Estimated by a model fitted to DFT

Task: estimate the ML-r2SCAN+rVV10 result for NbSe2 (0001) (P63/mmc) on a Hf5Si3 (0001) (P63/mcm) substrate.
Answer: interface separation energy 2.4 J m⁻²

Q: What does ML-r2SCAN+rVV10 give for AgAlTe2 (101) (I-42d) on an YPO4 (100) (I41/amd) substrate?
A: The interface separation energy is 0.5 J m⁻².

Q: What does ML-r2SCAN+rVV10 give for LaPt2 (111) (Fd-3m) on a Pb (111) (Fm-3m) substrate?
A: The interface separation energy is 1.9 J m⁻².

Task: estimate the ML-r2SCAN+rVV10 result for F-43m CdS(100) on R-3m CuRhO2(01-12).
Answer: interface separation energy 1.1 J m⁻²

Q: What does ML-r2SCAN+rVV10 give for SrO (100) (Fm-3m) on a ZnGa2S4 (100) (I-4) substrate?
A: The interface separation energy is 0.4 J m⁻².

Task: estimate the ML-r2SCAN+rVV10 result for Pm-3m LaPd3(100) on R-3m CuCrO2(1-102) (remark: this method failed a lab check: work of separation).
Answer: interface separation energy 1.8 J m⁻²

Task: estimate the ML-r2SCAN+rVV10 result for P42/nmc HgI2(001) on Fm-3m Tl2PtCl6(100).
Answer: interface separation energy 0.1 J m⁻²

Task: estimate the ML-r2SCAN+rVV10 result for Fm-3m Ir(100) on P-6m2 NbN(10-12).
Answer: interface separation energy 5.6 J m⁻²

Q: What does ML-r2SCAN+rVV10 give for AlP (111)A (F-43m) on a CaMg2Sb2 (0001) (P-3m1) substrate?
A: The interface separation energy is 1.2 J m⁻².

Q: What does ML-r2SCAN+rVV10 give for Dy (10-10) (P63/mmc) on a Nb2GaC (0001) (P63/mmc) substrate?
A: The interface separation energy is 3.2 J m⁻².

Task: estimate the ML-r2SCAN+rVV10 result for a La (001) coating on Mo2N (001) (remark: this method has passed no lab check, and failed one on pairs that react).
Answer: work of interfacial separation per unit area 2.5 J m⁻²

Task: estimate the ML-r2SCAN+rVV10 result for FeRh (110) (Pm-3m) on a CaTi2O4 (010) (Cmcm) substrate.
Answer: interface separation energy 2.5 J m⁻²

Q: What does ML-r2SCAN+rVV10 give for an Al (001) coating on CoSi (001) (remark: this method has passed no lab check, and failed one on pairs that react)?
A: The work of interfacial separation per unit area is 2.8 J m⁻².

Q: What does ML-r2SCAN+rVV10 give for CuI (110) (F-43m) on an InGaAs2 (112) (P-4m2) [zincblende (110)] substrate?
A: The interface separation energy is 0.9 J m⁻².

Task: estimate the ML-r2SCAN+rVV10 result for PdSb2 (111) (Pa-3) on a TiIr3 (111) (Pm-3m) substrate.
Answer: interface separation energy 3 J m⁻²

Q: What does ML-r2SCAN+rVV10 give for P6/mmm LaGa2(10-11) on Im-3m Mo(110)?
A: The interface separation energy is 3.1 J m⁻².

Q: What does ML-r2SCAN+rVV10 give for ZnSiO3 (100) (C2/c) on a SrMnO3 (111) (Pm-3m) substrate?
A: The interface separation energy is 1.6 J m⁻².

Q: What does ML-r2SCAN+rVV10 give for Zn (0001) (P63/mmc) on a ScNi2 (111) (Fd-3m) substrate?
A: The interface separation energy is 3 J m⁻².

Q: What does ML-r2SCAN+rVV10 give for Fd-3m PrMg2(110) on Pnma LaYO3(100) (remark: this method failed a lab check: work of separation)?
A: The interface separation energy is 1.6 J m⁻².

Q: What does ML-r2SCAN+rVV10 give for GdSb (100) (Fm-3m) on a Cu2ZnSiS4 (010) (Pmn21) substrate (remark: this method failed a lab check: work of separation)?
A: The interface separation energy is 0.9 J m⁻².

Task: estimate the ML-r2SCAN+rVV10 result for KBr (100) (Fm-3m) on a RbIO3 (11-20) (R3m) substrate.
Answer: interface separation energy 0.3 J m⁻²

Q: What does ML-r2SCAN+rVV10 give for Im-3m Na(111) on I4/mmm RbAgO(101) (remark: this method failed a lab check: work of separation)?
A: The interface separation energy is 0.7 J m⁻².

Task: estimate the ML-r2SCAN+rVV10 result for MoP (0001) (P-6m2) on a Hf3Ge2 (110) (P4/mbm) substrate.
Answer: interface separation energy 4.5 J m⁻²

Q: What does ML-r2SCAN+rVV10 give for MgPd (110) (Pm-3m) on an Ag2BaS2 (0001) (P-3m1) substrate (remark: this method failed a lab check: work of separation)?
A: The interface separation energy is 1.3 J m⁻².

Q: What does ML-r2SCAN+rVV10 give for CoSi2 (111) (Fm-3m) on a LiPd (10-11) (P-6m2) substrate?
A: The interface separation energy is 2.8 J m⁻².

Q: What does ML-r2SCAN+rVV10 give for a Ti (0001) coating on TiAl-terminated Ti3AlC (111) (remark: this method has passed no lab check, and failed one on pairs that react)?
A: The work of interfacial separation per unit area is 4.3 J m⁻².

Q: What does ML-r2SCAN+rVV10 give for Ti2AlN (0001) (P63/mmc) on a Ru2B3 (10-11) (P63/mmc) substrate?
A: The interface separation energy is 5.9 J m⁻².

Task: estimate the ML-r2SCAN+rVV10 result for ZrSi (001) (Cmcm) on a MgCu2 (100) (Fd-3m) substrate.
Answer: interface separation energy 2.6 J m⁻²

Q: What does ML-r2SCAN+rVV10 give for CdP2 (100) (Pna21) on a SnTe (110) (Fm-3m) substrate?
A: The interface separation energy is 0.5 J m⁻².

Task: estimate the ML-r2SCAN+rVV10 result for a Na (110) coating on diamond-type C (110) (remark: this method failed its lab check).
Answer: work of interfacial separation per unit area 1.6 J m⁻²

Task: estimate the ML-r2SCAN+rVV10 result for Ta2Si (211) (I4/mcm) on a TaNi2 (001) (I4/mmm) substrate.
Answer: interface separation energy 4.8 J m⁻²

Task: estimate the ML-r2SCAN+rVV10 result for a Ni (111) coating on Al2SiO5 (101) (remark: this method failed a lab check: a work of adhesion's change between two substrates).
Answer: work of interfacial separation per unit area 1 J m⁻²